These notes report only estimates from a machine-learned model of what the named methods would give, not calculations or measurements. Some random noise has been added.

With ML-predicted DFT-HSE06, the complex binding energy (positive means attraction) for neutral pair from neutral constituents for the Ni interstitial neighboring the Fe interstitial in zinc-blende SiC is 1.7 eV.
Modelling a pair made of the Hf vacancy and Au at an interstitial site in hafnium oxide (HfO2) (Pca2_1) with ML-predicted DFT-HSE06, one finds that the complex binding energy (neutral pair from neutral constituents, positive if bound) is about 7.9 eV.
System: interstitial Pd next to interstitial vanadium in zinc-blende InP (F-43m); functional: ML-predicted DFT-HSE06; Eb (energy released on pairing) for neutral defects: about 1.1 eV.
For a system consisting of the Al_i–Ti_C pair in cubic diamond (carbon), the ML-predicted DFT-HSE06 binding energy (positive if they attract) (between neutral defects) is about 3.7 eV.
